Predictions of a model fitted to DFT for materials that may not exist (not calculations):

MnSiCo (Pnma), Si and Mn on each other's sites, charge: 0 | ML-r2SCAN meta-GGA | E_f (close antisite pair) 2.4 eV
Fm-3m Ca(111) on P63mc AlN(11-20) | ML-r2SCAN+rVV10 with HSE06 band edges (remark: this method failed a lab check) | Φ_Bn 2.5 eV